Approximate values from a learned model for real and hypothetical materials (not simulated directly)

When potassium substituting for zinc in Zn<sub>3</sub>BeS<sub>4</sub> in No. 121 (Δμ at the growth limit of lowest defect ΔH<sub>f</sub>) is calculated with ML-r2SCAN with HSE06 band edges (remark: further charges may be stable), the defect formation energy with EF halfway between the VBM and CBM is 2.22 eV.
When Sb on Te's site in MgBe4Te2Se3 in R-3m (in the growth that favours it most) is calculated with ML-r2SCAN+rVV10 with HSE06 band edges (remark: further charges may be stable), the defect formation energy with EF halfway between the VBM and CBM is 0.66 eV.
We ran ML-r2SCAN+rVV10 with HSE06 band edges on a germanium-site vacancy (VGe) in Ge2Se6Si in Ibam (in the growth that favours it most) (remark: further charges may be stable) and found that its defect formation energy with EF halfway between the VBM and CBM is 1.40 eV.
We ran ML-r2SCAN+rVV10 with HSE06 band edges on the barium self-interstitial (Ba_{i}) in As2Ba3P in P-62m (in the growth that favours it most) (remark: further charges may be stable) and found that its defect formation energy with EF halfway between the VBM and CBM is 1.85 eV.
When an oxygen-site vacancy (VO) in Ac2O2Se in P-3m1 is calculated with an ML model of the study of a defect (r2SCAN, against HSE06's band edges) (remark: further charges may be stable), the E_form (mid-gap Fermi level, growth conditions favoring the defect) is -0.78 eV.
When As on O's site in MgZnO2 in P3m1 is calculated with an ML model of the study of a defect (r2SCAN, against HSE06's band edges) (remark: further charges may be stable), the E_form (mid-gap Fermi level, growth conditions favoring the defect) is 3.32 eV.
We ran ML-r2SCAN with HSE06 band edges on niobium substituting for zirconium (NbZr) in O9Pb3Ti2Zr in Cm (in the growth that favours it most) (remark: further charges may be stable) and found that its defect formation energy with EF halfway between the VBM and CBM is 0.11 eV.
We ran an ML model of the study of a defect (r2SCAN, against HSE06's band edges) on interstitial H in TiSn3O8 in Immm (remark: further charges may be stable) and found that its E_form (mid-gap Fermi level, growth conditions favoring the defect) is -0.17 eV.
We ran ML-r2SCAN with HSE06 band edges on gadolinium substituting for calcium (GdCa) in Al2CaN4Si in I-42m (in the growth that favours it most) (remark: further charges may be stable) and found that its defect formation energy with EF halfway between the VBM and CBM is -0.87 eV.
When indium substituting for tin (InSn) in N2SnZn in Pna21 is calculated with an ML model of the study of a defect (r2SCAN, against HSE06's band edges) (remark: further charges may be stable), the E_form (mid-gap Fermi level, growth conditions favoring the defect) is 1.49 eV.
We ran an ML model of the study of a defect (r2SCAN, against HSE06's band edges, with one trapped carrier's self-interaction removed) on Rh on Y's site in LuYO2(O2) in Cm (remark: further charges may be stable) and found that its E_form (mid-gap Fermi level, growth conditions favoring the defect) is 1.51 eV.
When interstitial Cu in Sr2P2Se5 in P-3m1 is calculated with an ML model of the study of a defect (r2SCAN+rVV10, against HSE06's band edges) (remark: further charges may be stable), the E_form (mid-gap Fermi level, growth conditions favoring the defect) is 0.54 eV.
When a selenium-on-vanadium antisite defect (Se_{V}) in Se4V2Zr in Cm (in the growth that favours it most) is calculated with ML-r2SCAN with HSE06 band edges (remark: further charges may be stable), the defect formation energy with EF halfway between the VBM and CBM is 2.13 eV.
When strontium in an interstitial position (Sr_{i}) in Ag2La2O2SeTe in P4mm (in the growth that favours it most) is calculated with ML-r2SCAN with HSE06 band edges (remark: further charges may be stable), the defect formation energy with EF halfway between the VBM and CBM is 4.43 eV.
When the yttrium self-interstitial (Y_{i}) in CaS4Y2 in Pnma (in the growth that favours it most) is calculated with ML-r2SCAN with HSE06 band edges (remark: further charges may be stable), the defect formation energy with EF halfway between the VBM and CBM is 0.80 eV.
We ran ML-r2SCAN with HSE06 band edges on strontium substituting for calcium (SrCa) in Ca4O8RhTa in Cmmm (in the growth that favours it most) (remark: further charges may be stable) and found that its defect formation energy with EF halfway between the VBM and CBM is 0.15 eV.
We ran an ML model of the study of a defect (r2SCAN, against HSE06's band edges) on interstitial O in GeHf3O8 in P3221 (remark: further charges may be stable) and found that its E_form (mid-gap Fermi level, growth conditions favoring the defect) is 2.04 eV.
We ran ML-r2SCAN+rVV10 with HSE06 band edges on a phosphorus-site vacancy (VP) in BaMg2P2 in P-3m1 (in the growth that favours it most) (remark: further charges may be stable) and found that its defect formation energy with EF halfway between the VBM and CBM is 0.56 eV.
When selenium substituting for tellurium (SeTe) in ordered Hg0.25Cd0.75Te in Pmn21 is calculated with an ML model of the study of a defect (r2SCAN+rVV10, against HSE06's band edges) (remark: further charges may be stable), the E_form (mid-gap Fermi level, growth conditions favoring the defect) is 0.10 eV.
When arsenic substituting for tellurium (AsTe) in ordered GeTe0.5Se0.5 in R3m (in the growth that favours it most) is calculated with ML-r2SCAN+rVV10 with HSE06 band edges (remark: further charges may be stable), the defect formation energy with EF halfway between the VBM and CBM is -0.01 eV.
When indium substituting for aluminum (InAl) in AlP in F-43m is calculated with an ML model of the study of a defect (r2SCAN, against HSE06's band edges) (remark: further charges may be stable), the E_form (mid-gap Fermi level, growth conditions favoring the defect) is 0.30 eV.
When interstitial Li in Ag2CdSiTe4 in I-42m (in the growth that favours it most) is calculated with ML-r2SCAN+rVV10 with HSE06 band edges (remark: further charges may be stable), the defect formation energy with EF halfway between the VBM and CBM is 0.81 eV.
We ran ML-r2SCAN with HSE06 band edges on Cu on Ag's site in AgCuCdSiS4 in Pc (in the growth that favours it most) (remark: further charges may be stable) and found that its defect formation energy with EF halfway between the VBM and CBM is 0.05 eV.
When hydrogen in an interstitial position (H_{i}) in Ga2Mg3P4 in Pbam (in the growth that favours it most) is calculated with ML-r2SCAN with HSE06 band edges (remark: further charges may be stable), the defect formation energy with EF halfway between the VBM and CBM is 1.40 eV.